crystal & space group & theory & estimated bandgap [eV] \\
\hline
Mg12Zn3GaNTe15 & R3m, rhombohedral & ML-HSE06 & 1.4 \\